Estimated by a model fitted to DFT

Compound & Functional & Remark & Interfacial work of separation [J m-2] \\
\hline
ZnCl$_{2}$(100) covered by V$_{2}$GaC(0001) & surrogate r2SCAN+rVV10 & this method failed a lab check: work of separation & 2.05 \\
Pm-3m YB6(110) on Pnma LaScO3(100) & surrogate r2SCAN+rVV10 & this method failed a lab check: work of separation & 2.15 \\
Be(0001) on Zr-ended SrZrO3(101) (orthorhombic perovskite structure) & surrogate r2SCAN+rVV10 & this method failed a lab check: a work of adhesion's change between two substrates & 1.32 \\
Mo$_{3}$Si(100) covered by TaNi$_{2}$(001) & surrogate r2SCAN+rVV10 & - & 4.91 \\
Sr$_{3}$BiN(110) covered by Cu$_{3}$TaS$_{4}$(110) & surrogate r2SCAN+rVV10 & - & 1.51 \\
LiCl(100) covered by MoSi$_{2}$(001) & surrogate r2SCAN+rVV10 & this method failed a lab check: work of separation & 0.31 \\
Ni$_{2}$Ge(101) covered by ScNi$_{2}$(110) & surrogate r2SCAN+rVV10 & - & 3.76 \\
FeNi$_{3}$(111) covered by Ag(111) & surrogate r2SCAN+rVV10 & - & 2.81 \\
Nb(110) covered by HoTl(110) & surrogate r2SCAN+rVV10 & - & 2.97 \\
Hf$_{2}$Ge(101) covered by YSi(001) & surrogate r2SCAN+rVV10 & - & 2.37 \\
MgO(100) covered by BAsO$_{4}$(100) & surrogate r2SCAN+rVV10 & - & 0.51 \\
cubic ZrO$_{2}$(110) covered by Ta$_{6}$S(10$\bar{1}$) & surrogate r2SCAN+rVV10 & this method failed a lab check: work of separation & 2.03 \\